ML estimates for materials that may not exist (not calculations)

Ca2Zn(PO4)2 [P21/c]
functional: an ML model of an optimally tuned hybrid with spin-orbit coupling
predicted band gap: 8.3 eV

NiHfO4 [I41md]
functional: ML-HSE
predicted band gap: 1.5 eV

LiCl·H2O [Cmcm]
functional: ML-HSE
predicted band gap: 6.9 eV

Pt5As4 [Cmce]
functional: ML-HSE
predicted band gap: 0.0 eV

ZnAs4H9C9N [C2/c]
functional: ML-HSE
predicted band gap: 3.2 eV

BiSrSe2F [P2_1/m]
functional: ML-HSE06+D3
predicted band gap: 1.5 eV

Al2(AsO4)(TaO4) [P4/nmm]
functional: ML-DD-r2SCANH with spin-orbit coupling
predicted band gap: 5.7 eV

Zr4AlSr4Ge7O28 [P1]
functional: ML-HSE
predicted band gap: 1.8 eV

TiHf2Sb6O21 [C2/c]
functional: ML-GW (G0W0@r2SCAN)
predicted band gap: 4.2 eV

Mo3MnO8 [P3m1]
functional: ML-HSE
predicted band gap: 1.4 eV

Pr2SiSe [R-3m]
functional: ML-HSE
remark: 4f levels left out
predicted band gap: 0.0 eV

Cr5Se8 [P-3m1]
functional: ML-HSE
predicted band gap: 0.0 eV

CdBaI4 [P2/m]
functional: ML-HSE
predicted band gap: 3.3 eV

ScBeCsO3 [P2_1/m]
functional: ML-HSE
predicted band gap: 5.4 eV

AgNdLi2OTeS [Pmmn]
functional: ML-HSE
remark: 4f levels left out
predicted band gap: 2.5 eV

ScCe2Tl3S6 [C2/m]
functional: ML-HSE
predicted band gap: 2.5 eV